Neither calculated nor measured, every value below is a machine-learned model's estimate of what the named method would find. Some random noise has been added.

ML-estimated hybrid DFT (HSE06) puts the complex binding energy (> 0 is attractive) for neutral defects for the Nb-Zr pair (Nb_{i}–Zr_{i}) in molybdenite (moly disulfide) (P6_3/mmc, No. 194) at about 0.70 eV.
For Mg on Si's site next to interstitial Nb in zinc-blende SiGe (F-43m, an ordered alloy), ML-estimated hybrid DFT (HSE06) gives the pair binding energy (neutral defects, positive if bound) as 1.9 eV.
Question: For zirconium on the silicon site neighboring hydrogen on the germanium site in zincblende SiGe (chemically ordered alloy), what is the pairing energy (energy released on pairing) for neutral defects in ML-estimated hybrid DFT (HSE06)? Answer: 2.8 eV.
According to ML-estimated r2SCAN+rVV10, the work of separation (relaxed separated slabs minus the joined interface, per unit area, with the impurity on its preferred side) for Ag(111) on Mo-terminated Mo<sub>3</sub>Si(001) with 6.3 hydrogen atoms per square nanometre trapped beneath the film (remark: this method has passed no lab check, and failed one on pairs that react) equals about 1.8 J/m2.
The ML-estimated DFT (r2SCAN) result for the work of separation (relaxed, with the impurity staying on whichever surface gives the lower energy) of the Ag(111)/baddeleyite-type HfO<sub>2</sub>(001) interface with 3.8e14 nitrogen atoms per square centimetre (remark: not checked against measurements) is 0.5 J/m2.
Q: What is the ML-estimated DFT (r2SCAN) segregation energy (best interface site versus semiconductor bulk, negative values favour pile-up) for HfC on SiGe(001) with a single indium atom replacing Si at the interface (remark: an idealized interface)? A: -1.04 eV.
If you need the binding energy of the complex (positive means attraction) for neutral pair from neutral constituents for a vacancy of N next to interstitial Cr in wurtzite GaN (P63mc), ML-estimated hybrid DFT (HSE06) gives 3.18 eV.
